Machine-learning estimates, not calculations

[estimated HSE06] monoclinic hafnium(IV) oxide (P2₁/c), Y-K pair (Y_{Hf}–K_{Hf}): Eb (neutral defects, positive = bound) = 0.99 eV
[ML-HSE06] 4H-carborundum, migration of the Ti interstitial, neutral: migration barrier = 2.73 eV